Calculated results with some random noise added

* MoS2 (molybdenum disulfide) in P6_3/mmc, #194, Ar_i migration, bulk 2H, q = 0: approximate r²SCAN (remark: r2SCAN's barrier changed by -0.35 eV from the smaller supercell to the larger, so it may not be converged in the cell's size) (0 0 1) in-plane migration barrier 1.57 eV
* Al2O3 (alumina) in R-3c, #167, vacancy-mediated germanium diffusion on the aluminum sublattice, corundum, q = -2: approximate r²SCAN (0 0 1) in-plane migration barrier 2.4 eV
* GaSb in F-43m, C migration by the interstitial mechanism, zinc-blende, charge 0: approximate r²SCAN E_mig for 3D diffusion 0.04 eV
* Si2N2O (disilicon dinitride oxide) in Cmc2_1, #36, B_i migration, orthorhombic, q = +3: approximate HSE06 barrier to migration in the [0 0 1] direction 1.83 eV
* InP (indium phosphide) in F-43m, #216, Sn_i migration, zinc-blende, q = +2: approximate r²SCAN E_mig for 3D diffusion 1.14 eV
* BAs in F-43m, Fe migration by the interstitial mechanism, zinc-blende, charge 0, unpaired electrons: 2: approximate HSE06 E_mig for 3D diffusion 2.42 eV
* InGaZnO4 (IGZO) in P2/m, #10, Br_i migration, ordered crystalline, q = -1: approximate HSE06 (remark: r2SCAN's barrier changed by -0.40 eV from the smaller supercell to the larger, so it may not be converged in the cell's size; In r2SCAN another form that isn't compact lies up to 0.2 eV below the one that the barrier counts from) barrier to migration in the [0 1 0] direction 1.47 eV
* HfSiO4 in I41/amd, S migration by the vacancy mechanism, zircon-type, on O's site, paired with a vacancy of O, charge 0: approximate r²SCAN (remark: At the highest saddle the closed shell isn't the lowest electronic state) E_mig for 3D diffusion 4.15 eV